Rough figures, taken from calculations and perturbed at random.

The approximate r²SCAN number for the migration barrier (in all three dimensions) of Be migration by the vacancy mechanism in Sc2O3 (Ia-3, bixbyite, on Sc's site, paired with a vacancy of Sc, charge -4) (remark: The guest and the vacancy have formal charges of one sign, so they may repel, and be kept together only by the definition) is about 2.5 eV.
Approximate r²SCAN puts the migration barrier (within the (0 0 1) plane) for Fᵢ diffusion in corundum Al₂O₃ (1+ charge state) (remark: At the highest saddle the closed shell isn't the lowest electronic state) at about 2.04 eV.
With the approximate r²SCAN functional, the migration barrier (in all three dimensions) for Cuᵢ diffusion in fluorite-type CaF₂ (1+ charge state) works out to about 1.1 eV.
Next is Ruᵢ diffusion in zinc-blende AsGa (2+ charge state) (remark: At the highest saddle the closed shell isn't the lowest electronic state; If the spin changes on the way, to 2 unpaired electrons, the barrier in r2SCAN in the smaller cell could be as low as 1.29 eV; If the spin changes on the way, to 4 unpaired electrons, the barrier in r2SCAN in the smaller cell could be as low as 1.36 eV), where approximate r²SCAN puts the migration barrier (in all three dimensions) at 1.2 eV.
Question: For vacancy-mediated B diffusion on the In sublattice in zinc-blende InP (3- charge state), what is the migration barrier (in all three dimensions) in approximate r²SCAN? Answer: about 2.6 eV.
The approximate r²SCAN result for the migration barrier (along [0 0 1]) of Gaᵢ diffusion in β-N₄Si₃ (1+ charge state) is 0.32 eV.
With exchange and correlation described by approximate r²SCAN, the migration barrier (in all three dimensions) for Feᵢ diffusion in rhombohedral AlLaO₃ (neutral charge state) (remark: At the highest saddle the closed shell isn't the lowest electronic state; If the spin changes on the way, to 2 unpaired electrons, the barrier in r2SCAN could be as low as 1.96 eV; If the spin changes on the way, to 2 unpaired electrons, the barrier in HSE06 could be as low as 1.80 eV) is 2.96 eV.
